* β-gallia-structured Al₂O₃ (100)/AgMg (110) interface: ML-r2SCAN+rVV10 metal–substrate distance 2.61 Å
* Zr-terminated CaZrO₃ (010)/Pb (001) interface: ML-r2SCAN+rVV10 metal–substrate distance 2.58 Å
* C49-structured TiSi₂ (111)/In (101) interface: ML-r2SCAN+rVV10 metal–substrate distance 2.05 Å
* Mo(110) on PtSi(210) (MnP structure): ML-r2SCAN+rVV10 metal–substrate distance 1.87 Å
* Ti(0001) on VSi2(11−21) (C40 structure): ML-r2SCAN+rVV10 metal–substrate distance 1.88 Å
* B-terminated ZrB₂ (0001)/Ti (0001) interface: ML-r2SCAN+rVV10 metal–substrate distance 1.61 Å
* HfSiO₄ (101)/Ga (010) interface: ML-r2SCAN+rVV10 metal–substrate distance 2.29 Å
* Cr(110) on GeO2(100) (rutile structure): ML-r2SCAN+rVV10 metal–substrate distance 1.25 Å
* RuAl(110) on LiTaO3(10−10) (lithium niobate structure): ML-r2SCAN+rVV10 metal–substrate distance 1.63 Å
* β-silicon nitride-structured Si₃N₄ (0001)/Bi (0001) interface: ML-r2SCAN+rVV10 metal–substrate distance 2.49 Å
* N-terminated tungsten carbide-structured TaN (0001)/Ta (110) interface: ML-r2SCAN+rVV10 metal–substrate distance 1.42 Å
* Ir(111) on Ga2O3(010) (β-gallia structure): ML-r2SCAN+rVV10 metal–substrate distance 1.99 Å
* Ti-terminated Ti₂SnC (0001)/Co (0001) interface: ML-r2SCAN+rVV10 metal–substrate distance 2.24 Å
* ThO₂ (111)/Ce (111) interface: ML-r2SCAN+rVV10 metal–substrate distance 2.20 Å
* Nb₂C (01−11)/Cu₃Au (111) interface: ML-r2SCAN+rVV10 metal–substrate distance 2.12 Å
* CuAu(101) on LaInO3(001) (orthorhombic perovskite structure): ML-r2SCAN+rVV10 metal–substrate distance 1.94 Å
* Pb(001) on ZnTiO3(10−14) (ilmenite structure): ML-r2SCAN+rVV10 metal–substrate distance 2.19 Å
* Ta-terminated tungsten carbide-structured TaN (0001)/Ba (110) interface: ML-r2SCAN+rVV10 metal–substrate distance 3.02 Å
* Ta-terminated Ta₂N (0001)/Hf (0001) interface: ML-r2SCAN+rVV10 metal–substrate distance 2.41 Å
* Pd₂Si (10−11)/Ag (001) interface: ML-r2SCAN+rVV10 metal–substrate distance 1.74 Å
* Ti-terminated PbTiO₃ (100)/Al₃Sc (111) interface: ML-r2SCAN+rVV10 metal–substrate distance 1.82 Å
* MoN (10−10)/CoAl (110) interface: ML-r2SCAN+rVV10 metal–substrate distance 1.64 Å
* Bi(0001) on MgB2(10−11) (aluminium diboride structure): ML-r2SCAN+rVV10 metal–substrate distance 2.26 Å
* MoO₂ (−101)/Mo (110) interface: ML-r2SCAN+rVV10 metal–substrate distance 1.35 Å
* Sr(111) on Al2O3(100) (β-gallia structure): ML-r2SCAN+rVV10 metal–substrate distance 2.68 Å
* NiAl(110) on RuO2(101) (rutile structure): ML-r2SCAN+rVV10 metal–substrate distance 1.25 Å
* V(110) on B-ended ScB2(11−21) (aluminium diboride structure): ML-r2SCAN+rVV10 metal–substrate distance 1.39 Å
* Sb₂O₃ (100)/Nb (110) interface: ML-r2SCAN+rVV10 metal–substrate distance 2.09 Å
* KTaO₃ (110)/Al₃Sc (111) interface: ML-r2SCAN+rVV10 metal–substrate distance 1.45 Å
* Ti₂N (101)/Al (111) interface: ML-r2SCAN+rVV10 metal–substrate distance 1.81 Å
* Si₂N₂O (110)/Mo (110) interface: ML-r2SCAN+rVV10 metal–substrate distance 1.91 Å